Machine-learning estimates, not calculations

## bixbyite In2O3, vacancy-assisted diffusion of substitutional carbon on oxygen sites, charge state 0
ML-DFT-r2SCAN results
migration barrier: 1.93 eV

## CdTe (space group F-43m), In migration by the interstitial mechanism, zinc-blende, charge +1
surrogate DFT-r2SCAN results
migration barrier: 0.87 eV

## 3C-SiC, P_i diffusion, charge state +1
ML-estimated DFT-r2SCAN results
migration barrier: 1.94 eV

## wurtzite BeO, P_i diffusion, charge state +1
surrogate DFT-HSE06 results
migration barrier: 1.65 eV

## monoclinic ZrO2, Al_i diffusion, charge state +1
ML-estimated DFT-r2SCAN results
migration barrier: 2.44 eV

## wurtzite GaN, vacancy-assisted diffusion of substitutional copper on gallium sites, charge state -4
ML-DFT-r2SCAN results
migration barrier: 2.16 eV

## ZnTe (space group F-43m), Au migration by the interstitial mechanism, zinc-blende, charge +1
ML-predicted DFT-r2SCAN results
migration barrier: 0.38 eV

## zinc-blende AlAs, Si_i diffusion, charge state 0
estimated DFT-r2SCAN results
migration barrier: 0.9 eV

## rutile GeO2, As_i diffusion, charge state -1
ML-predicted DFT-r2SCAN results
migration barrier: 0.98 eV

## rock-salt TaC, vacancy-assisted diffusion of substitutional silicon on tantalum sites
ML-predicted DFT-r2SCAN results
migration barrier: 4.7 eV

## SnO (space group P4/nmm), Mg migration by the interstitial mechanism, tetragonal, charge +2
ML-estimated DFT-r2SCAN results
migration barrier: 0.69 eV

## diamond-cubic Si, C_i diffusion, charge state -2
ML-predicted DFT-r2SCAN results
migration barrier: 0.62 eV

## diamond-cubic C, vacancy-assisted diffusion of substitutional bromine on carbon sites, charge state +1
surrogate DFT-r2SCAN results
migration barrier: 9.22 eV

## β-Ga2O3, Fe_i diffusion, charge state +4
surrogate DFT-HSE06 results
migration barrier: 0.9 eV

## α-quartz SiO2, vacancy-assisted diffusion of substitutional selenium on oxygen sites, charge state 0
surrogate DFT-r2SCAN results
migration barrier: 4.83 eV

## hexagonal BN, Al_i diffusion, charge state -1
ML-estimated DFT-r2SCAN results
migration barrier: 0.36 eV

## garnet Y3Al5O12, Ni_i diffusion, charge state +1
surrogate DFT-r2SCAN results
migration barrier: 0.5 eV

## polar orthorhombic HfO2, vacancy-assisted diffusion of substitutional arsenic on oxygen sites, charge state +1
ML-estimated DFT-r2SCAN results
migration barrier: 2.13 eV

## rhombohedral YOF, Be_i diffusion, charge state +2
ML-estimated DFT-r2SCAN results
migration barrier: 1.19 eV

## fluorite-type CaF2, Au_i diffusion, charge state +1
surrogate DFT-r2SCAN results
migration barrier: 1.22 eV

## zinc-blende ZnSe, vacancy-assisted diffusion of substitutional germanium on zinc sites, charge state -2
surrogate DFT-HSE06 results
migration barrier: 1.66 eV

## diamond-cubic Ge, Mn_i diffusion, charge state +1
surrogate DFT-r2SCAN results
migration barrier: 0.34 eV

## anatase TiO2, vacancy-assisted diffusion of substitutional iron on titanium sites, charge state -3
estimated DFT-r2SCAN results
migration barrier: 2.29 eV

## zinc-blende InP, Sc_i diffusion, charge state +1
estimated DFT-HSE06 results
migration barrier: 1.19 eV